Estimated by a model fitted to DFT

With ML-predicted HSE, we obtain for the potassium–germanium complex (K_{i}–Ge_{Ga}) in GaP a binding energy (positive if they attract) (Fermi level at the valence band's top) of -0.34 eV.